Learned estimates of DFT results for real and hypothetical materials

[ML-r2SCAN+rVV10] amorphous W67Ti24B9 oxide (remark: a learned potential made the glass): mass density (ρ) = 4.9 g/cc
[ML-r2SCAN+rVV10] melt-quenched amorphous Sn5As26Te69 (at.%) (remark: a learned potential made the glass): mass density (ρ) = 5.6 g/cc
[ML-r2SCAN+rVV10] melt-quenched amorphous (Al2O3)0.504(SiO2)0.271(TiO2)0.226 (remark: a learned potential made the glass): mass density (ρ) = 3.1 g/cc
[ML-r2SCAN+rVV10] melt-quenched amorphous (HfO2)0.529(Al2O3)0.228(La2O3)0.154(Ta2O5)0.088 (remark: a learned potential made the glass): mass density (ρ) = 7.0 g/cc
[ML-r2SCAN+rVV10] amorphous Si59La41 oxide (remark: a learned potential made the glass): mass density (ρ) = 4.3 g/cc
[ML-r2SCAN+rVV10] melt-quenched amorphous Ge12Te63Se25 (at.%) (remark: a learned potential made the glass): mass density (ρ) = 5.2 g/cc
[ML-r2SCAN+rVV10] melt-quenched amorphous (WO3)0.883(La2O3)0.117 (remark: a learned potential made the glass): mass density (ρ) = 5.7 g/cc
[ML-DFT-r2SCAN] a-Zr32Nb29Y23Cu16 (at.%) (remark: a learned potential made the glass): mass density (ρ) = 6.6 g/cc
[ML-r2SCAN+rVV10] melt-quenched amorphous Bi25Te34Se41 (at.%) (remark: a learned potential made the glass): mass density (ρ) = 5.9 g/cc
[ML-r2SCAN+rVV10] melt-quenched amorphous Sc0.8La0.2O1.265N0.156 (remark: a learned potential made the glass): mass density (ρ) = 4.5 g/cc
[ML-r2SCAN+rVV10] melt-quenched amorphous (MgO)0.701(Al2O3)0.299 (remark: a learned potential made the glass): mass density (ρ) = 3.0 g/cc
[ML-DFT-r2SCAN] amorphous Fe94Hf6 (remark: a learned potential made the glass): mass density (ρ) = 8.3 g/cc
[ML-r2SCAN+rVV10] melt-quenched amorphous (Nb2O5)0.379(HfO2)0.379(Ta2O5)0.136(TiO2)0.106 (remark: a learned potential made the glass): mass density (ρ) = 5.9 g/cc
[ML-r2SCAN+rVV10] amorphous Pb78Ba12S10 oxide (remark: a learned potential made the glass): mass density (ρ) = 7.4 g/cc
[ML-r2SCAN+rVV10] amorphous As78Si22 oxide (remark: a learned potential made the glass): mass density (ρ) = 3.7 g/cc
[ML-r2SCAN+rVV10] amorphous Ti65Si35 oxide (remark: a learned potential made the glass): mass density (ρ) = 3.2 g/cc
[ML-DFT-r2SCAN] amorphous Zr65Fe32Si3 (remark: a learned potential made the glass): mass density (ρ) = 6.8 g/cc
[ML-r2SCAN+rVV10] amorphous Hf68Nb18Bi14 oxide (remark: a learned potential made the glass): mass density (ρ) = 8.4 g/cc
[ML-r2SCAN+rVV10] melt-quenched amorphous (Ga2O3)0.304(In2O3)0.296(SnO2)0.304(ZrO2)0.096 (remark: a learned potential made the glass): mass density (ρ) = 6.2 g/cc
[ML-r2SCAN+rVV10] melt-quenched amorphous (Ta2O5)0.709(GeO2)0.205(SiO2)0.085 (remark: a learned potential made the glass): mass density (ρ) = 6.8 g/cc
[ML-r2SCAN+rVV10] amorphous As31Ge25Se15P29 (remark: a learned potential made the glass): mass density (ρ) = 4.3 g/cc
[ML-DFT-r2SCAN] melt-quenched amorphous Zr41Si9N50 (at.%) (remark: a learned potential made the glass): mass density (ρ) = 5.5 g/cc
[ML-r2SCAN+rVV10] melt-quenched amorphous Al17Se83 (at.%) (remark: a learned potential made the glass): mass density (ρ) = 4.0 g/cc
[ML-r2SCAN+rVV10] amorphous Ga25Ge16Se59 (remark: a learned potential made the glass): mass density (ρ) = 4.7 g/cc
[ML-r2SCAN+rVV10] melt-quenched amorphous (Al2O3)0.379(SiO2)0.469(WO3)0.152 (remark: a learned potential made the glass): mass density (ρ) = 3.3 g/cc
[ML-r2SCAN+rVV10] melt-quenched amorphous (SiO2)0.54(SrO)0.34(CaO)0.12 (remark: a learned potential made the glass): mass density (ρ) = 3.3 g/cc
[ML-r2SCAN+rVV10] melt-quenched amorphous Si0.53B0.34Hf0.09Ca0.04O1.392N0.265 (remark: a learned potential made the glass): mass density (ρ) = 2.9 g/cc
[ML-DFT-r2SCAN] melt-quenched amorphous Fe77P11N12 (at.%) (remark: a learned potential made the glass): mass density (ρ) = 7.1 g/cc
[ML-r2SCAN+rVV10] melt-quenched amorphous Si0.71Mg0.24Y0.05O1.283N0.301 (remark: a learned potential made the glass): mass density (ρ) = 2.8 g/cc
[ML-r2SCAN+rVV10] melt-quenched amorphous Al0.72Zr0.19Hf0.07Y0.02O1.145N0.323 (remark: a learned potential made the glass): mass density (ρ) = 4.3 g/cc
[ML-r2SCAN+rVV10] melt-quenched amorphous (SiO2)0.687(HfO2)0.287(K2O)0.026 (remark: a learned potential made the glass): mass density (ρ) = 4.0 g/cc
[ML-r2SCAN+rVV10] melt-quenched amorphous (Al2O3)0.235(SiO2)0.395(SrO)0.37 (remark: a learned potential made the glass): mass density (ρ) = 3.3 g/cc